At the ML-r2SCAN level, a (120) slab of B16SbAs8P7 (I-4, #82) shows an ionisation energy of 5.29 eV.
At the ML-r²SCAN+D4 level, a (010) slab of VO2(OH)·H2O (Pc, #7) shows an ionisation energy of 7.35 eV.
At the ML-r2SCAN level, the (001) surface of Li2V3O5 (P-1) shows an ionisation energy of 1.96 eV.
At the ML-r2SCAN level, a (001) slab of Cs2CrPdCl5 (P1, #1) shows an ionisation energy of 4.43 eV.
According to ML-r²SCAN+D4, the (001) surface of TaMoSe8 (P-1) has an ionisation energy of 5.02 eV.
According to ML-r2SCAN, a (001) slab of SrScInO4 (Pnma, #62) has an ionisation energy of 5.61 eV.
According to ML-r²SCAN+rVV10, a (121) slab of Cu2InBS4 (I-4, #82) has an ionisation energy of 5.38 eV.
At the ML-r2SCAN level, a (100) slab of Li2LaGaTe4 (I-42m, #121) shows an ionisation energy of 5.91 eV.
At the ML-r2SCAN level, the (11-1) surface of SiZrO4 (P21/c) shows an ionisation energy of 7.76 eV.
At the ML-r²SCAN+rVV10 level, a (011) slab of Sc2ZrGe4Se9 (P-1, #2) shows an ionisation energy of 5.24 eV.
At the ML-r2SCAN level, a (0001) slab of LuLiS2 (R-3m, #166) shows an ionisation energy of 4.71 eV.
At the ML-r²SCAN+D4 level, a (010) slab of lithium rubidium molybdate (RbLiMoO4) (Cc, #9) shows an ionisation energy of 6.92 eV.
At the ML-r²SCAN+U+rVV10 level, a (201) slab of FeV2O6 (C2/m, #12) shows an ionisation energy of 6.94 eV.
According to ML-r2SCAN, a (110) slab of MnZnPtO4 (P4_122, #91) has an ionisation energy of 4.87 eV.
According to ML-r2SCAN, the (10-14) surface of Al3GaO6 (R-3) has an ionisation energy of 6.67 eV.
At the ML-r²SCAN+rVV10 level, a (010) slab of Cd3Zn2TeS4 (Imm2, #44) shows an ionisation energy of 5.71 eV.